Calculated results with some random noise added

Si (Fd-3m), Br migration by the interstitial mechanism, diamond-cubic, charge +1; approximate HSE06 (remark: The program warned of excitonic_instability at the lowest form or on the highest hop, so an electronic state may not be the lowest; At the highest saddle the closed shell isn't the lowest electronic state; If the spin changes on the way, to 2 unpaired electrons, the barrier in r2SCAN in the smaller cell could be as low as 1.60 eV); 3D migration barrier 2.36 eV
bromellite (BeO), defect pair of an O vacancy defect and a Be vacancy defect (Vac(O)–Vac(Be)); approximate HSE06; transition level ε(-1/0) measured from the VBM 5.47 eV